Compound & Functional & Remark & Interlayer separation energy [J m⁻²] \\
\hline
Co(OH)$_{2}$ homobilayer & ML-r2SCAN+rVV10 & this method failed a lab check & 0.62 \\
CaHCl homobilayer & ML-r2SCAN+rVV10 & this method failed a lab check & 0.36 \\
Nb$_{3}$TeI$_{7}$ homobilayer & ML-r2SCAN+rVV10 & this method failed a lab check & 0.26 \\
PdBiS homobilayer & ML-r2SCAN+rVV10 & this method failed a lab check & 0.51 \\
NaSnPO$_{3}$F(OH) homobilayer & ML-r2SCAN+rVV10 & this method failed a lab check & 0.57 \\
bilayer MnPS4 & ML-r2SCAN+rVV10 & this method failed a lab check & 0.26 \\
LiAsH$_{2}$O$_{2}$ homobilayer & ML-r2SCAN+rVV10 & this method failed a lab check & 0.19 \\
NaCrI$_{4}$O$_{12}$ homobilayer & ML-r2SCAN+rVV10 & this method failed a lab check & 0.75 \\